Predictions of a model fitted to DFT

* KYMo2O8 (#164): ML-r2SCAN E_form -2.61 eV atom⁻¹
* Ba2NaAgF6 (#225): ML-r2SCAN electron band mass 0.55 m_0
* KZnAlF6 (Imma): ML-r2SCAN electron band mass 0.57 m_0
* cubic ZrW2(100)/cubic InSb(110) stack: ML-r2SCAN+rVV10 with HSE06 band edges (remark: this method failed a lab check) n-type Schottky barrier height -0.14 eV
* amorphous SiO2/HfO2 with an oxide layer of 50% Sm and 50% Te: ML-r2SCAN (remark: a learned potential made the glass; this method failed a lab check; the HfO2 is largely crystalline) V_t shift -0.532 V
* NiIn2Se4 (#1): ML-r2SCAN+rVV10 (remark: without LO-TO splitting) highest optical phonon frequency at Γ 246 cm-1
* YTaO4 (Cmc21), (010) surface: ML-r2SCAN VBM depth below vacuum 7.15 eV
* melt-quenched amorphous Si0.53La0.21Ta0.2Zr0.06O1.451N0.363: ML-r2SCAN+rVV10 (remark: a learned potential made the glass) mass density (ρ) 4.95 g/cm³
* hexagonal NbN(10-12)/tetragonal Cu2CdGeTe4(001) stack: ML-r2SCAN+rVV10 with HSE06 band edges (remark: this method failed a lab check) n-type Schottky barrier height 0.30 eV
* TiIr2Pd (#123), (111) surface: ML-RPBE *CH3 adsorption energy ΔE from RPBE 0.48 eV
* CaCdO2 (#63), (010) surface: ML-r2SCAN+U+rVV10 VBM depth below vacuum 5.36 eV
* ZnSnSe (#67): ML-r2SCAN+rVV10 bulk modulus B_0 50.2 GPa
* arsenopyrite-type FeSbS, missing sulfur atom (VS): ML-r2SCAN with HSE06 band edges (remark: further charges may be stable) (−/0) thermodynamic transition level above the valence band edge 0.83 eV
* HfGa2 on Si(001), with segregated In: ML-r2SCAN with HSE06 band edges (remark: this method failed a lab check) n-type Schottky barrier height 0.34 eV
* Ta2IrPd4Au (#139): ML-r2SCAN E_form -0.42 eV atom⁻¹
* CaMgCdTe3 (#63), (001) surface: ML-r2SCAN VBM depth below vacuum 5.53 eV
* Hf2CoAs2 (#194): ML-HSE06 predicted electronic band gap 0.00 eV
* melt-quenched amorphous (SiO2)0.58(SrO)0.27(MgO)0.15: an ML model of a learned potential mass density (ρ) 3.06 g/cm³
* In0.6875Al0.3125As/Al0.25Ga0.75Sb on GaSb(001): ML-HSE06 + spin-orbit coupling (remark: this method failed a lab check) conduction-band edge of Al0.25Ga0.75Sb above that of In0.6875Al0.3125As 0.73 eV
* Ge3As4 (#159), gallium incorporated on the germanium sublattice (GaGe): ML-HSE06 (remark: further charges may be stable) (−/0) thermodynamic transition level above the valence band edge 0.04 eV
* potassium metagallate (KGaO2) (#166): ML-r2SCAN+U electron band mass 0.33 m_0
* lithium oxide (Li2O) (#225), (110) surface: ML-r2SCAN γ_surf 0.94 J/m^2
* Mg8InCu7As16 (#82): ML-HSEsol E_form -0.29 eV atom⁻¹
* junction between In0.5625Al0.4375As0.25P0.75 and In0.375Al0.25Ga0.375As0.5625P0.4375 (substrate: Si(001)): ML-HSE06 + spin-orbit coupling (remark: this method failed a lab check) conduction-band edge of In0.375Al0.25Ga0.375As0.5625P0.4375 above that of In0.5625Al0.4375As0.25P0.75 0.06 eV
* BaSr6GdMg8O16 (Pm): ML-r2SCAN+U free-carrier plasma frequency 1.09 eV
* Cd0.75Mg0.25S/In0.5625Ga0.4375As on InP(001): ML-HSE06 + spin-orbit coupling (remark: this method failed a lab check) valence-band edge of Cd0.75Mg0.25S above that of In0.5625Ga0.4375As -1.55 eV
* film of Sc3Ir on amorphous Al2O3, interfacial oxygen 4.5 nm⁻²: ML-r2SCAN (remark: a learned potential made the glass) unrelaxed W_sep 3.23 J/m^2
* CaGe2O4 (#63), migration of the calcium vacancy, ion charge: 2, path: the easiest: ML-r2SCAN+U on a learned potential's paths migration barrier 1.53 eV
* ZnGa4ON4 (#36), (100) surface: ML-r2SCAN γ_surf 1.62 J/m^2
* cubic Ge(100) deposited on hexagonal MoP(10-10): ML-r2SCAN+rVV10 (remark: this method failed a lab check) work of separation W_sep 1.80 J/m^2
* C17H11LaO11 (#2): ML-r2SCAN+rVV10 shear modulus 12.0 GPa
* PdZn/6H-SiC(000-1) Schottky junction: ML-r2SCAN with HSE06 band edges (remark: this method failed a lab check) n-type Schottky barrier height 1.08 eV